Calculated results with some random noise added

Crystal, Space group, System, Functional, Remark, Result
θ-Al2O3, -, N on the O site beside a F_O substitution, approximate HSE06, -, binding energy (positive if they attract) (Fermi level at mid-gap) 0.67 eV
fluorite CaF2, -, F interstitial beside La replacing a Ca atom, approximate HSE06, -, binding energy (positive if they attract) (between neutral defects) 7.43 eV
β-Si3N4, -, B on Si's site next to Mg on Si's site, approximate HSE06, -, "binding energy, neutral complex from neutral partners 0.81 eV"
c-BN, -, H interstitial in the first coordination shell of one H atom in an interstitial position, approximate HSE06, -, binding energy (Fermi level at the valence band's top) -0.53 eV
zinc-blende GaAs, F-43m, B occupying one Ga site and substitutional Te on the As site on neighbouring sites, approximate HSE06, -, binding energy (attraction positive) for B_Ga(0) + Te_As(+1) → B_Ga–Te_As(+1) -0.76 eV
HfO2, Pca21, La on the Hf sublattice paired with a single Zr atom replacing Hf at nearest-neighbour distance, approximate HSE06, the host may rearrange around La_Hf–Zr_Hf(+2); the host may rearrange around La_Hf(+2), binding energy of the complex formed via La_Hf(+2) + Zr_Hf(0) → La_Hf–Zr_Hf(+2) 0.46 eV
α-quartz SiO2, -, nearest-neighbor pair of Ge in place of one Si atom and C replacing an O atom, approximate HSE06, C_O–Ge_Si can rearrange into a lower defect, binding energy (positive if they attract) (C_O(0) + Ge_Si(0) → C_O–Ge_Si(0)) 0.52 eV
4H-SiC, -, O at a C site paired with a missing C atom, approximate HSE06, -, energy gain upon O_C(+1) + v_C(0) → O_C–v_C(+1) 1.94 eV
diamond cubic Si, Fd-3m, Au_Si-C_i complex, approximate HSE06, Au_Si–C_i can rearrange into a lower defect, energy gain upon Au_Si(-1) + C_i(-1) → Au_Si–C_i(-2) 1.8 eV
wurtzite GaN, -, complex of C replacing a Ga atom and Fe at a Ga site, approximate HSE06, -, fixed-charge binding energy (q = 0) 0.59 eV
monoclinic ZrO2, -, Nb_Zr substitution next to strontium substituting for zirconium, approximate HSE06, -, "energy lowering upon pairing, Nb_Zr(0) + Sr_Zr(-2) → Nb_Zr–Sr_Zr(-2) 0.02 eV"
zircon (ZrSiO4), -, vacancy of O next to a vacancy of Zr, approximate HSE06, the host may rearrange around v_O–v_Zr(+3); v_O–v_Zr(+3) may not be converged; the host may rearrange around v_Zr(+1); a lower state of v_Zr(+1) may be missing, binding energy (positive if they attract) (v_O(+2) + v_Zr(+1) → v_O–v_Zr(+3)) 1.52 eV
hafnon (HfSiO4), -, nearest-neighbor pair of La on the Hf site and Al at a Si site, approximate HSE06, Al_Si–La_Hf can rearrange into a lower defect, energy released by the reaction Al_Si(0) + La_Hf(-1) → Al_Si–La_Hf(-1) 0.07 eV
zinc-blende InP, -, complex of substitutional Mg on the In sublattice and Sn substituting for In, approximate HSE06, -, Fermi-level-dependent binding energy at mid-gap 0.41 eV
C, Fd-3m, Mg on C's site next to Mg on C's site, approximate HSE06, Mg_C–Mg_C(+2) is lower with its parts further apart; Mg_C–Mg_C(+2) may not be converged; a lower state of Mg_C–Mg_C(+2) may be missing, equilibrium binding energy at the valence band's top 2.88 eV
β-Ga2O3, C2/m, nearest-neighbor pair of Hf on the Ga site and a Be atom occupying a Ga site, approximate HSE06, -, pair binding energy (Be_Ga(-1) + Hf_Ga(+1) → Be_Ga–Hf_Ga(0)) 0.96 eV